Learned estimates of DFT results for possibly hypothetical materials:

Task: estimate the ML-r2SCAN+rVV10 result for P-4m2 InGaP2(112) [zincblende (110)] on R-3m RbSmO2(0001).
Answer: shortest interfacial contact distance 3.55 Å

Task: estimate the ML-r2SCAN result for TiZn2O4 (P4322, tetragonal).
Answer: lattice vibrational free energy at 298 K 36 meV/atom

Task: estimate the ML-r2SCAN result for WBa2O2N2 (C2/m, monoclinic).
Answer: predicted change in band gap per unit volumetric strain -0.25 eV

Q: What does ML-r2SCAN+rVV10 give for hexagonal Yb3Si5(10-10) deposited on orthorhombic PtO2(110)?
A: The interface dipole potential is -3.68 eV.

Task: estimate the ML-r2SCAN with spin–orbit coupling result for Sr2ZnAsP (Pmmn).
Answer: spin-splitting coefficient αCB 0.0000 eV Å

Q: What does ML-r2SCAN give for SnPd12Mg3 (P4/mmm, tetragonal)?
A: The minimum Drude plasma frequency over polarization directions is 3.93 eV.

Q: What does ML-r2SCAN give for Au3Sc4Ge (P4/mmm, tetragonal)?
A: The solar absorptance αs (opaque) is 44.2 %.

Task: estimate the ML-r2SCAN+rVV10 and r2SCAN result for ScLiSiS4 (P21, monoclinic).
Answer: hydrostatic piezoelectric strain coefficient (magnitude) 2.72 pC/N